Crystal & Symmetry & Case & Method & Remark & Result \\
\hline
LiIn2AsTe2 & P-4m2 & - & ML-r2SCAN+rVV10 and r2SCAN & - & wavenumber of the highest-lying longitudinal polar phonon 344 cm-1 \\
tetragonal Tl$_{9}$SmTe$_{6}$ & I4/m, no. 87 & - & ML-HSE06 hybrid DFT & 4f levels left out & predicted direct gap E$_{g}$^dir 1.00 eV \\
monoclinic RhAg$_{2}$Ir & Cm, no. 8 & - & ML-r2SCAN meta-GGA & - & plasmonic FOM (−Re ε/Im ε) at 633 nm 0.43 \\
CuMg7 & Fm-3m & - & ML-r2SCAN meta-GGA & - & reflectance at 550 nm 89.1 % \\
monoclinic Ti$_{2}$CrFeGe$_{6}$ & P2/m, no. 10 & neutral Vac$_{\mathrm{Ge}}$ center, Ge-rich & ML-r2SCAN meta-GGA & - & unrelaxed formation energy E$_{f}$ 1.49 eV \\
orthorhombic HfNiRhMg & Cmcm, no. 63 & - & ML-r2SCAN meta-GGA & - & DOS(E$_{F}$) 0.453 per eV per atom \\
amorphous Al-Zr-Hf-O-N (cation ratio Al:Zr:Hf = 48:39:13, N/(N+O) = 0.22) & - & - & ML-r2SCAN+rVV10 & a learned potential made the glass & bond length averaged over all bonds 2.015 Å \\
rhombohedral Se$_{3}$RhAs$_{6}$ & R3, no. 146 & - & ML-r2SCAN meta-GGA & - & reflectance at 450 nm 49.8 % \\